Machine-learning estimates for known or invented materials (not simulated directly):

- Y₁₅Cu₈SbO₃₂ [C2/m, No. 12]: ML-r2SCAN+U shear modulus 54 GPa
- Pb₆Fe₈PrLaO₂₄ [P1, No. 1]: ML-HSE06 hybrid DFT (remark: 4f levels left out) predicted band gap 0.61 eV
- 1L Bi₂Se₃/As(011̄2) interface: ML-r2SCAN+rVV10 unrelaxed work of separation 0.33 J/m²
- amorphous Hf₃₀.₈Al₆.₃O₄₆.₅N₁₆.₄: ML-r2SCAN+rVV10 (remark: a learned potential made the glass) density 9.02 g/cm³
- amorphous In₂₁.₂Zn₁₈.₃P₃O₅₇.₅: ML-r2SCAN+rVV10 (remark: a learned potential made the glass) Young's modulus 98 GPa
- Al₂GeO₅ [Imm2, No. 44]: ML-r2SCAN meta-GGA hole mass 2.70 m_e
- Ru₁₂Ga₁₀Ta₁₀Mg₃ [P2/c, No. 13]: ML-r2SCAN meta-GGA predicted band gap 0.00 eV
- amorphous Si₂₁.₉Zr₈.₄Zn₆.₂O₅₆.₅N₇: ML-r2SCAN with HSE06's shift (remark: a learned potential made the glass; this method failed a lab check) predicted Tauc gap 4.81 eV
- amorphous Si₁₅.₅Mg₁₄.₃Al₉.₉O₆₀.₂: ML-r2SCAN+rVV10 (remark: a learned potential made the glass) formation energy -3.04 eV/atom
- CdSe/Mg₀.₂₅Cd₀.₁₂₅Zn₀.₆₂₅O heterostructure on ZnO(101̄0): ML-HSE06 with spin–orbit coupling (remark: this method failed a lab check) hole barrier from the first layer into the second 0.50 eV
- Ba2TaRh3 [R-3m], (02-21) surface: ML-r2SCAN meta-GGA surface energy 0.80 J/m²
- HfSe₂(0001) (P3̄m1) covered by WN(0001) (P6̄m2): ML-r2SCAN+rVV10 (remark: this method failed a lab check) work of separation 1.43 J/m²
- La₃S₄/AlGaN₂(0001): ML-r2SCAN with HSE06 band edges (remark: this method failed a lab check) electron barrier 0.50 eV
- amorphous Ta72Al19Si9 oxide: ML-r2SCAN+rVV10 (remark: a learned potential made the glass) formation energy -3.04 eV/atom
- LiC6 [P6/mmm]: ML-r2SCAN+rVV10, quasi-harmonic to first order mean linear thermal expansion at 300 K by r2SCAN 14.7 10⁻⁶/K
- CuY₄S₂Se [P2/m, No. 10], (111)-oriented surface: ML-r2SCAN+rVV10 work function 2.95 eV